Estimates, from a fitted model

Summary
Cs<sub>2</sub>Ag<sub>3</sub>C<sub>6</sub>HN<sub>6</sub>
ML-estimated ionization energy: 6.17 eV
The ML-estimated polycrystalline shear modulus of Bi<sub>6</sub>B<sub>3</sub>IrSe<sub>6</sub>S<sub>9</sub> has a value of 13.5 GPa.
AsCr<sub>1.32</sub>Fe<sub>0.68</sub> exhibits an ML-estimated Debye temperature of 353 kelvin.
Properties of TaH<sub>6</sub>C<sub>2</sub>SeCl<sub>5</sub>
ML-estimated ionization energy: 6.7 eV
HfPt<sub>2</sub>Al (RT): ML-estimated Debye θ = 195 kelvins
Yes — the room-temperature ML-estimated lattice constant c of hexagonal Ga<sub>0.29</sub>In<sub>1.71</sub>Se<sub>3</sub> [P6<sub>1</sub>] is 10.92 Å.
The reference value for the ML-estimated H_V of Co<sub>2</sub>HgS<sub>3</sub> is 2.16 GPa.
Note that the room-temperature ML-estimated bulk modulus of Al<sub>8</sub>Te<sub>3</sub> is 20.5 GPa.